# Predictions of a model fitted to DFT for possibly hypothetical materials (not simulated directly)

MgSnF$_6$ (R$\bar{3}$) | ML-r²SCAN+U | Debye temperature from the first moment of the phonon density of states 585 K
Pd5Te3 (P2) | ML-r2SCAN | 700–1350 nm absorption cross section per volume of a sphere in water in the small-particle limit 4.83 μm²/μm³
Ba$_2$LaRh$_9$ (R$\bar{3}$m) | ML-r2SCAN | Pugh ratio (K/G) 3.47
CaSc$_2$S$_4$ (Pnma), P incorporated on the S sublattice, defect formation energy minimized over growth conditions | ML-r²SCAN with HSE06 band edges (remark: further charges may be stable) | formation energy (charge +2, Fermi level at VBM) 0.72 eV